Estimated by a model fitted to DFT

Crystal; Space group; System; Theory; Remark; Result
diamond cubic Si; Fd-3m; Pt on Si's site next to interstitial Cl; surrogate HSE06 hybrid DFT; shallow levels aren't counted; (+/0) CTL below the CBM 0.56 eV
wurtzite aluminum nitride; -; Cd_Al–Ba_Al pair; estimated HSE06 hybrid DFT; -; Eb (> 0 is attractive) for Ba_Al (q = -1) + Cd_Al (q = -1) ⇌ (Ba_Al–Cd_Al) (q = -2) -0.45 eV
zinc-blende SiGe; -; Sn_Si–P_Si pair, ordered alloy; ML-estimated HSE06 hybrid DFT; -; Eb (> 0 is attractive) for EF at the VBM 0.03 eV
rutile tin dioxide; -; Pt_i diffusion, q = +4; ML-predicted r2SCAN meta-GGA; -; migration barrier 1.76 eV
cubic scandia; Ia-3, no. 206; Sn_Sc–Cu_Sc pair; ML-predicted HSE06 hybrid DFT; shallow levels aren't counted; (+/0) CTL above the VBM 1.39 eV
ordered ferroelectric HZO; -; I_i diffusion, q = -1; ML-r2SCAN meta-GGA; -; migration barrier 1.09 eV
α-gallium nitride; -; P_N–Ga_N pair; surrogate HSE06 hybrid DFT; -; Eb (> 0 is attractive) for Ga_N (q = -2) + P_N (q = 0) ⇌ (Ga_N–P_N) (q = -2) 0.18 eV
germanium-I; -; Li_i–O_Ge pair; ML-predicted HSE06 hybrid DFT; shallow levels aren't counted; (0/-) CTL above the VBM 0.45 eV
hafnon (hafnium silicate); -; Sn_Hf–P_Hf pair; ML-predicted HSE06 hybrid DFT; -; Eb (> 0 is attractive) for P_Hf (q = -3) + Sn_Hf (q = -2) ⇌ (P_Hf–Sn_Hf) (q = -5) -1.01 eV
wurtzite beryllium oxide; -; diffusion of the Zr_Be-V_Be complex, q = -2; ML-estimated r2SCAN meta-GGA; -; migration barrier 2.69 eV
diamond (carbon); -; Co_i–Mg_C pair; ML-HSE06 hybrid DFT; -; Eb (> 0 is attractive) for Mg_C (q = 0) + Co_i (q = +1) ⇌ (Mg_C–Co_i) (q = +1) 2.75 eV
zinc-blende indium phosphide; -; V_In–Ta_In pair; ML-HSE06 hybrid DFT; shallow levels aren't counted; (+/0) CTL below the CBM 1.18 eV
boron nitride (BN); F-43m, no. 216; S_N–Mn_B pair; estimated HSE06 hybrid DFT; -; Eb (> 0 is attractive) for neutral pair from neutral constituents 3.81 eV
wurtzite zinc oxide; P63mc, no. 186; Ti_Zn–O_Zn pair; ML-estimated HSE06 hybrid DFT; shallow levels aren't counted; (+/0) CTL above the VBM 1.71 eV
monoclinic zirconium dioxide; -; Co_i diffusion, q = 0; surrogate r2SCAN meta-GGA; -; migration barrier 1.89 eV
B1 magnesium oxide; -; Sc_Mg–C_O pair; ML-HSE06 hybrid DFT; -; Eb (> 0 is attractive) for C_O (q = +6) + Sc_Mg (q = +1) ⇌ (C_O–Sc_Mg) (q = +7) -2.78 eV